The numbers that follow are not calculations or measurements: all are machine-learned estimates of what the specified method would give. Some random noise has been added.

In this work, the E$_{b}$ (neutral pair from neutral constituents, positive = bound) for the Si–Na complex (Si$_{\mathrm{O}}$–Na$_{\mathrm{i}}$) in bixbyite In$_{2}$O$_{3}$ at the ML-predicted HSE06 level is 0.9 eV.
[ML-predicted HSE06] The binding energy (positive if they attract) (between neutral defects) for In on Si's site next to Sb on Ge's site in zinc-blende SiGe (F-43m, an ordered alloy) is 1.3 eV.
With ML-predicted HSE06, the binding energy of the complex (neutral defects, positive if bound) for substitutional Mg complexed with Ta at an interstitial site in α-germanium is 1.80 eV.
Result for palladium(001) on cubic perovskite-type strontium molybdate(IV) (110) with chlorine at a dose of 6.8e14 cm^-2 between them (remark: this method has passed no lab check, and failed one on pairs that react), ML-predicted r2SCAN+rVV10 level, relaxed film-substrate work of separation: 0.7 J/m².
For the boron interstitial at the interface of Mo3Ge on germanium(110) (remark: an idealized interface), ML-predicted r²SCAN gives the minimum segregation energy (interface minus semiconductor interior, at the most favourable site) as -3.10 eV.
As for vanadium digermanide on silicon(001) with a single copper interstitial at the interface (remark: an idealized interface), the segregation energy (negative when the best interface site is more stable than a site inside the semiconductor) with ML-predicted r²SCAN comes out at about -1.55 eV.
Using ML-predicted HSE06, we find that the E_b (neutral defects, positive means attraction) for a Sn_Si-Cr_Si pair in diamond cubic silicon (Fd-3m) is 0.1 eV.
Entry for the Nb–Hf complex (Nb_i–Hf_Ge) in quartz-type GeO2: ML-predicted HSE06 binding energy of the complex (> 0 is attractive) for neutral pair from neutral constituents = 0.5 eV.
Within the ML-predicted r²SCAN approximation, the relaxed separation work for niobium(110) on BaO-ended cubic perovskite-type barium titanate (001) with boron at a dose of 6.3e14 cm^-2 trapped beneath the film (remark: not checked against measurements) takes the value 1.1 J/m².
Evaluating the relaxed separation energy per unit area for Al-ended 211 MAX-type vanadium aluminum carbide (0001) coated with cobalt(0001), with 6.0e14 atoms/cm² of titanium at the boundary (remark: this method has passed no lab check, and failed one on pairs that react) with ML-predicted r2SCAN+rVV10 gives 2.17 J/m².
